{"compound": "TmCuSe2", "space_group": "P3m1, trigonal", "system": "thulium antisite on the copper site", "method": "ML-HSE", "remark": "further charges may be stable; 4f levels left out", "(0/−) thermodynamic transition level above the valence band edge [eV]": 2.0}
{"compound": "NaYP2S6", "space_group": "P-1", "system": "I atom occupying a S lattice site (IS)", "method": "ML-HSE", "remark": "further charges may be stable", "(0/−) thermodynamic transition level above the valence band edge [eV]": 2.2}
{"compound": "CuGaSeS", "space_group": "I212121", "system": "B on S's site", "method": "ML-DD-RSH-CAM", "remark": "further charges may be stable", "(0/−) thermodynamic transition level above the valence band edge [eV]": 1.1}
{"compound": "ordered AgIn0.5Al0.5Te2", "space_group": "I-4", "system": "Mg atom occupying an In lattice site (MgIn)", "method": "ML-HSE", "remark": "further charges may be stable", "(0/−) thermodynamic transition level above the valence band edge [eV]": 0.0}
{"compound": "BiGaS3", "space_group": "Pnma", "system": "antisite Ga on the Bi sublattice (GaBi)", "method": "ML-r²SCAN+rVV10 with HSE06 band edges", "remark": "further charges may be stable", "(0/−) thermodynamic transition level above the valence band edge [eV]": 2.0}
{"compound": "GeSiS3", "space_group": "P21/c", "system": "vacancy on the Ge sublattice (VGe)", "method": "ML-HSE", "remark": "further charges may be stable", "(0/−) thermodynamic transition level above the valence band edge [eV]": 0.7}
{"compound": "AgNiSiSe3", "space_group": "P212121", "system": "antisite Ag on the Ni sublattice (AgNi)", "method": "ML-HSE", "remark": "further charges may be stable", "(0/−) thermodynamic transition level above the valence band edge [eV]": 0.8}
{"compound": "BrCd2GaO4", "space_group": "I-42m", "system": "antisite Br on the Cd sublattice (BrCd)", "method": "ML-HSE", "remark": "further charges may be stable", "(0/−) thermodynamic transition level above the valence band edge [eV]": 1.3}
{"compound": "Zn3Se2S", "space_group": "Cc", "system": "C atom occupying a Se lattice site (CSe)", "method": "ML-r²SCAN with HSE06 band edges", "remark": "further charges may be stable", "(0/−) thermodynamic transition level above the valence band edge [eV]": 0.6}
{"compound": "MgGa2SiP4", "space_group": "Pmn21", "system": "vacancy on the P sublattice (VP)", "method": "ML-DD-RSH-CAM", "remark": "further charges may be stable", "(0/−) thermodynamic transition level above the valence band edge [eV]": 1.4}
{"compound": "RaMg2S3", "space_group": "Immm", "system": "vacancy on the Mg sublattice (VMg)", "method": "ML-r²SCAN+rVV10 with HSE06 band edges", "remark": "further charges may be stable", "(0/−) thermodynamic transition level above the valence band edge [eV]": 0.8}
{"compound": "Mg5CdO6", "space_group": "C2/m", "system": "Cr atom occupying a Mg lattice site (CrMg)", "method": "ML-HSE", "remark": "further charges may be stable", "(0/−) thermodynamic transition level above the valence band edge [eV]": 4.6}